Learned estimates of DFT results for possibly hypothetical materials (not calculations).

rhombohedral Co11GaGe3 [R-3, #148] by ML-r2SCAN => B_0 186 GPa
hexagonal IrWP4 [P-6m2, #187] by ML-r2SCAN => B_0 196 GPa
rhombohedral In3Y5Gd3O2 [R-3m, #166] by ML-r2SCAN+rVV10 => B_0 75 GPa
Ta2NGa2GeSi [I212121] by ML-r2SCAN => B_0 171 GPa
orthorhombic CuLaBaSe3 [Pnma, #62] by ML-r2SCAN+rVV10 => B_0 50 GPa
trigonal HfGaInCl6 [P312, #149] by ML-r2SCAN+rVV10 => B_0 15 GPa
triclinic In3AlTiBa4O12 [P-1, #2] by ML-r2SCAN => B_0 120 GPa
trigonal Li6PrH2C10N2O8 [P-3, #147] by ML-r2SCAN+rVV10 => B_0 51 GPa